ML estimates for known or invented materials:

Formula  Symmetry  Case  Theory  Remark  Result
amorphous ZrO2 covered by Zr3Mo  -  -  ML-r2SCAN  a learned potential made the glass  unrelaxed work of adhesion 4.0 J m⁻²
Cu4Mg4NiO9  C2/m  -  ML-HSE06  -  formation enthalpy -1.7 eV per atom
Fm-3m NaF(100)/Fd-3m C(111), fit 4  -  -  ML-r²SCAN+rVV10  this method failed a lab check  ideal work of separation (W_sep) 0.4 J m⁻²
In(101)/NaCl(001) interface  -  -  ML-r²SCAN+rVV10 with HSE06 band edges  -  electron barrier height 2.7 eV
InSb (indium(III) antimonide)  P63mc  Zr on the In site (Zr_In)  ML-DD-RSH-CAM  further charges may be stable  (+1/0) level relative to the valence band maximum 0.4 eV
WO3 (tungsten(VI) oxide)  Ama2  H interstitial defect (H_i)  ML-HSE06  further charges may be stable  (+1/0) level relative to the valence band maximum 2.9 eV
LiScZrS4  Imma  -  ML-HSE06  -  estimated E_gap 1.9 eV
Ti3Rh4Ga  Pmma  -  ML-r2SCAN  -  intraband plasma frequency 3.0 eV
Ce2AuF3  Pnma  -  ML-r2SCAN  -  intraband plasma frequency 1.3 eV
C13H13AsO5  Pc  -  ML-r²SCAN+rVV10  -  CBM effective mass 6 m0
C49-TiSi2 on ZnO(0001)  -  -  ML-r²SCAN with HSE06 band edges  this method failed a lab check  electron barrier height -0.8 eV
Hg0.1875Mg0.8125S/Cd0.5Mg0.5S0.9375Te0.0625, (001) orientation, at the in-plane lattice constant of Al0.625Ga0.375As  -  -  ML-HSE06+SOC  this method failed a lab check  CBM of the second layer relative to the first layer 0.0 eV
CuAu(101)/B-terminated ScB2(11−21) interface  -  -  ML-r²SCAN+rVV10  this method failed a lab check  separation work 3.0 J m⁻²
film of I-4 Cu2ZnGeTe4(100) on Pm-3m CsPbBr3(100)  -  -  ML-r²SCAN+rVV10 with HSE06 band edges  -  VBM of the film relative to the substrate 0.2 eV
a-GaO1.02N0.32  -  -  ML-r²SCAN+rVV10  a learned potential made the glass  formation energy per atom (E_form) -1.6 eV per atom
SrCa7Mn5Sn3O24  Cm  -  ML-r²SCAN+U  -  CBM effective mass 0.6 m0
CaO (quicklime)  Fm-3m  O diffusion via vacancies, ion charge: -2, path: the easiest  ML-r²SCAN on a learned potential's paths  -  barrier height for migration 2.0 eV
Al2Cr3Ga4I6O24  P-1  -  ML-r²SCANh  -  estimated E_gap 3.1 eV
BaYCuSe3  I-4  -  ML-r2SCAN  -  hole mass 1.0 m0
a-(PbO)0.758(La2O3)0.149(Sc2O3)0.093  -  -  ML-r2SCAN  a learned potential made the glass  static relative permittivity 20
CoP  F-43m  (100) surface  ML-BEEF-vdW, on RPBE's structures  -  adsorption energy ΔE_H calculated with the BEEF-vdW functional -0.1 eV
NaNbO3/La0.5Y0.5Sc0.5In0.5O3, (001) orientation, at the in-plane lattice constant of K0.5Ag0.5Ta0.25Nb0.75O3  -  -  an ML model of a dielectric-dependent hybrid+SOC  this method failed a lab check  VBM of the first layer relative to the second layer 0.1 eV
La4Al8Zn5Ag  C2/m  -  ML-r2SCAN  -  intraband plasma frequency 3.1 eV
Cs4MnCl6  R-3c  -  ML-r²SCAN+U+rVV10  without LO-TO splitting  highest-frequency Γ mode without LO–TO splitting 220 cm-1